Machine-learning estimates, not calculations

estimated HSE06 run on C in Fd-3m, Li on C moving with a neighbouring V_C carrying total charge +1, diamond-cubic finished: kinetic barrier to long-range diffusion = 6.72 eV
ML-r2SCAN run on Al2O3 in C2/m, 0 state of Te(O) diffusing via V(O), θ-phase finished: migration enthalpy = 4.35 eV
ML-estimated r2SCAN run on SiC, interstitial Co atoms in the +2 charge state, 4H finished: migration barrier = 2.32 eV
ML-r²SCAN run on Si3N4 in P63/m, vanadium migration by the interstitial mechanism, β-phase, charge +1 finished: migration barrier = 0.61 eV
ML-HSE06 run on SnO, interstitially diffusing Ge with charge 0, tetragonal finished: migration barrier = 0.84 eV
surrogate r2SCAN run on ZrO2 in P42/nmc, interstitial tellurium diffusion, tetragonal, charge 0 finished: kinetic barrier to long-range diffusion = 1.11 eV
ML-estimated HSE06 run on polar orthorhombic HfO2, W on interstitial sites with charge +3 finished: kinetic barrier to long-range diffusion = 2.97 eV
ML-r2SCAN run on HfZrO4 in Pc, +1 state of Al in interstitial configuration, ordered ferroelectric finished: migration barrier = 1.98 eV